Machine-learning estimates, not calculations

Calculations on a S vacancy adjacent to an Y atom occupying a Mo lattice site in 2H-molybdenum(IV) sulfide [P63/mmc, no. 194] with estimated hybrid DFT (HSE06) yield a binding energy (positive if they attract) (Y_Mo(-1) + v_S(0) + h⁺ → Y_Mo–v_S(0)) of 0.61 eV.

Calculations on an Al vacancy adjacent to a Nb atom occupying an Al lattice site in wurtzite aluminium nitride with surrogate hybrid DFT (HSE06) yield a binding energy (positive if they attract) (Nb_Al(+2) + v_Al(-1) → Nb_Al–v_Al(+1)) of 2.1 eV.

Calculations on Li on Ga's site next to a vacancy of As in CuAu-I ordered InGaAs2 [P-4m2] (an ordered alloy) with surrogate hybrid DFT (HSE06) yield a binding energy (positive if they attract) (Fermi level at mid-gap) of 1.18 eV.

With ML-estimated hybrid DFT (HSE06), we obtain for a Sn atom occupying a Si lattice site adjacent to an Al atom occupying a C lattice site in 3C-carborundum a binding energy (positive if they attract) (Al_C(+1) + Sn_Si(0) → Al_C–Sn_Si(+1)) of 0.33 eV.

Calculations on interstitial Li adjacent to a Te atom occupying an As lattice site in cubic boron monoarsenide [F-43m, no. 216] with surrogate hybrid DFT (HSE06) yield a binding energy (positive if they attract) (Te_As(+1) + Li_i(+1) → Te_As–Li_i(+2)) of -0.56 eV.

With ML-hybrid DFT (HSE06), we obtain for a W atom occupying a Hf lattice site adjacent to a Na atom occupying a Hf lattice site in monoclinic hafnium dioxide a binding energy (positive if they attract) (Na_Hf(-3) + W_Hf(+2) → Na_Hf–W_Hf(-1)) of 1.79 eV.

With ML-predicted hybrid DFT (HSE06), we obtain for interstitial F adjacent to an As atom occupying a N lattice site in wurtzite gallium(III) nitride [P63mc, no. 186] a binding energy (positive if they attract) (Fermi level at mid-gap) of 0.16 eV.

With estimated hybrid DFT (HSE06), we obtain for S on O's site next to interstitial Cu in α-Al2O3 [R-3c] a binding energy (positive if they attract) (Fermi level at the valence band's top) of -2.45 eV.

With estimated hybrid DFT (HSE06), we obtain for an Y atom occupying a Si lattice site adjacent to a Sr atom occupying a Si lattice site in β-trisilicon tetranitride a binding energy (positive if they attract) (Sr_Si(0) + Y_Si(0) → Sr_Si–Y_Si(0)) of 1.23 eV.

Calculations on Ga on P's site next to Mg on In's site in zinc-blende InP [F-43m] with ML-hybrid DFT (HSE06) yield a binding energy (positive if they attract) (Fermi level at the conduction band's bottom) of -0.55 eV.

With estimated hybrid DFT (HSE06), we obtain for La on Si's site next to a vacancy of Hf in HfSiO4 [I41/amd] a binding energy (positive if they attract) (La_Si(-1) + v_Hf(-2) → La_Si–v_Hf(-3)) of 1.8 eV.

Calculations on S on a lattice site adjacent to Bi on a lattice site in cubic diamond (carbon) with ML-predicted hybrid DFT (HSE06) yield a binding energy (positive if they attract) (between neutral defects) of 2.62 eV.

With ML-estimated hybrid DFT (HSE06), we obtain for Mg on Zn's site next to S on Te's site in ZnTe [F-43m] a binding energy (positive if they attract) (between neutral defects) of 0.33 eV.

Calculations on F on a lattice site adjacent to C on a lattice site in diamond-cubic germanium with ML-hybrid DFT (HSE06) yield a binding energy (positive if they attract) (C_Ge(0) + F_Ge(-1) + e⁻ → C_Ge–F_Ge(-2)) of 0.92 eV.

With surrogate hybrid DFT (HSE06), we obtain for interstitial vanadium adjacent to an O vacancy in alpha-stannous oxide a binding energy (positive if they attract) (v_O(0) + vanadium_i(+3) → v_O–vanadium_i(+3)) of 0.95 eV.

With ML-estimated hybrid DFT (HSE06), we obtain for Mg on Hf's site next to Ta on Zr's site in HfZrO4 [Pc] (an ordered alloy) a binding energy (positive if they attract) (Mg_Hf(-2) + Ta_Zr(+1) → Mg_Hf–Ta_Zr(-1)) of 0.48 eV.